formula; space group; system; method; remark; result
orthorhombic Zn2Cr3Ba2; No. 63; -; ML-DFT (r2SCAN); -; estimated E_gap 0.0 eV
amorphous La51Nb49 oxide; -; -; ML-r2SCAN+rVV10; a learned potential made the glass; elastic modulus (E) 76 GPa
Ca2AgCd3As4; P-3m1; -; ML-DFT (PBEsol); -; B_0 59 GPa
La4HgSiS2; P2/m; -; ML-r2SCAN+rVV10; -; ΔE_f -1.5 eV atom⁻¹
orthorhombic InY2Se; No. 63; -; ML-DFT (PBEsol); -; B_0 74 GPa
monoclinic C12H8N2O4S2; No. 15; -; ML-r2SCAN+rVV10; -; ΔE_f -0.1 eV atom⁻¹
R-3m SrSn2As2(0001) on R-3m Al4C3(0001); -; -; ML-r2SCAN+rVV10; this method failed a lab check; ideal work of separation (W_sep) 0.4 J m-2
non-crystalline Zr20Al10.5Hf4.6O64.9; -; -; ML-r2SCAN with HSE06's shift; "a learned potential made the glass; this method failed a lab check"; estimated band gap energy by the Tauc method 5.3 eV
(201)-oriented orthorhombic Zn3Sn surface; No. 59; -; ML-DFT (r2SCAN); -; work function Φ 4.3 eV
Pt2Te3–AlGaAs2 (001) interface; -; -; ML-DFT (r2SCAN); -; specific interfacial energy 0.6 J m-2
monoclinic GaF3; No. 6; -; ML-r2SCAN+U; -; shear modulus 40 GPa
amorphous In39As31Fe30 oxide; -; -; ML-r2SCAN+rVV10; a learned potential made the glass; energy of formation ΔE_f -1.8 eV atom⁻¹
non-crystalline Si23Y6.4Al6O64.6; -; -; ML-hybrid DFT (HSE06); a learned potential made the glass; estimated energy gap including band tails 5.9 eV
amorphous As23Ge11Sb7Ga59; -; -; ML-r2SCAN+rVV10; a learned potential made the glass; energy of formation ΔE_f 0.0 eV atom⁻¹
amorphous Ge26As15Se59; -; -; ML-r2SCAN+D3; a learned potential made the glass; estimated bandgap energy with band tails omitted 1.6 eV
pyrochlore Ti2Nd2O7; -; -; ML-hybrid DFT (HSE06); -; high-frequency dielectric constant ε_∞ 5.0
As (0001) [R-3m]/MgGeAs2 (101) [I-42d]; -; -; ML-r2SCAN+rVV10 with HSE06 band edges; this method failed a lab check; electron Schottky barrier 0.9 eV
non-crystalline Hf18.5Y6Nb4.7Si4.4O66.4; -; -; ML-DFT (r2SCAN); a learned potential made the glass; static dielectric constant 17
amorphous Ta75Zr12Nb13 oxide; -; -; ML-r2SCAN+rVV10; a learned potential made the glass; material density 6.9 g/cm^3
Ac3LaTaH3O7; P-1; -; ML-DFT (r2SCAN); -; hole mass 3.1 m0
amorphous cobalt-germanium-boron (73 at.% Co, 13 at.% Ge and 14 at.% B); -; -; ML-DFT (r2SCAN); a learned potential made the glass; energy of formation ΔE_f 0.0 eV atom⁻¹
CsLi2Sb; Cmcm; -; ML-r2SCAN+rVV10; -; hole mass 0.7 m0
AlAsSb (87.5% Sb)/HgMgS (56.25% Hg) interface grown on In0.75Al0.25As(001); -; -; ML-HSE06 with spin–orbit coupling; this method failed a lab check; conduction-band edge of the second layer above that of the first layer -1.2 eV
ZnSc2SnP4; I-42m; (101) surface; ML-RPBE; -; OH adsorption energy (RPBE) -0.7 eV
rhombohedral Mn7Nb4Zr2; No. 166; neutral Nb vacancy, Nb-rich; ML-DFT (r2SCAN); -; ΔE_f 2.8 eV
triclinic ZrAg2Te2Se; No. 2; -; ML-DFT (r2SCAN); -; isotopically pure average lattice thermal conductivity at 300 K (r2SCAN, BTE) 0.8 W/m·K
a-Al0.9Tm0.1O1.5/GaSb; -; -; ML-r2SCAN with hybrid band edges; "a learned potential made the glass; this method failed a lab check; 4f levels left out"; electron tunneling barrier 2.4 eV
Fm-3m NaF(100) on Pbcm TlF(100); -; -; ML-r2SCAN+rVV10; this method failed a lab check; ideal work of separation (W_sep) 0.2 J m-2
tetragonal SnMgAs2; No. 122; V_Mg migration, ion charge: 2, path: the easiest; ML-r2SCAN on a learned potential's paths; -; migration energy 1.0 eV
amorphous Si41Y37Sc22 oxide; -; -; an ML model of a learned potential; -; mass density ρ_m 3.8 g/cm^3
GeS (100) [Pnma]/MnS (100) [Fm-3m] heterointerface; -; -; ML-r2SCAN+rVV10 with HSE06 band edges; -; valence-band edge of the film above that of the substrate -0.1 eV
Ir3Ba gate electrode on a-SiO2; -; -; ML-DFT (r2SCAN); "a learned potential made the glass; this method failed a lab check"; effective work function 3.0 eV